Machine-learning estimates, not calculations

When a pair made of the H interstitial and a Fe-for-Al substitution in aluminium nitride is calculated with estimated HSE06, the complex binding energy (Fe_Al^-1 + H_i^+1 ⇌ (Fe_Al–H_i)^0, positive if bound) is 1.68 eV.
When a pair made of a N-for-O substitution and an Al-for-Si substitution in α-quartz silicon(IV) oxide is calculated with ML-estimated HSE06 (remark: shallow levels aren't counted), the (+2/+3) triple donor level above the valence band is 0.53 eV.
We ran ML-HSE06 on Bi on C's site next to interstitial O in 4H-SiC [P63mc] and found that its complex binding energy (Bi_C^+1 + O_i^+1 ⇌ (Bi_C–O_i)^+2, positive if bound) is 0.22 eV.
We ran ML-HSE06 on a pair made of the N interstitial and a Sn-for-Al substitution in corundum (aluminum(III) oxide) and found that its complex binding energy (Fermi level at the conduction band minimum, positive if bound) is 0.1 eV.